1. BaO2 (P21/c), O migration by the interstitial mechanism, charge: -2, path: the easiest: ML-HSE06 on a learned potential's paths migration barrier 0.91 eV
2. a-La₀.₄₅Si₀.₄₂Ta₀.₁₃OxNy (N/(N+O) = 0.39): ML-HSE06 (remark: a learned potential made the glass) predicted gap with tail states 3.86 eV